Machine-learning estimates, not calculations

{"compound": "orthorhombic YSi(010) on tetragonal Cr5B3(112)", "method": "estimated r²SCAN+rVV10", "W_sep [J/m^2]": 3.1}
{"compound": "cubic PbSe(100) on β-Mg2Si(110)", "method": "estimated r²SCAN+rVV10", "W_sep [J/m^2]": 1.15}
{"compound": "I4/m Nb5Te4(100) on Fm-3m Co2MnSn(110)", "method": "estimated r²SCAN+rVV10", "W_sep [J/m^2]": 1.15}
{"compound": "fcc Rh(100) on tetragonal Mo3B2(100)", "method": "estimated r²SCAN+rVV10", "W_sep [J/m^2]": 5.41}